ML estimates (not simulated directly).

Within ML-r2SCAN+rVV10 with HSE06 band edges, P21/c MoO2(010) on P63mc BeO(11-20) (remark: this method failed a lab check) is found to have a barrier height Φ<sub>Bn</sub> of 5.6 eV.

P-6m2 NbN(10-10) on P21/m Al6Te7(100) was studied in ML-r2SCAN+rVV10 with HSE06 band edges (remark: this method failed a lab check), where its barrier height Φ<sub>Bn</sub> equals 0.8 eV.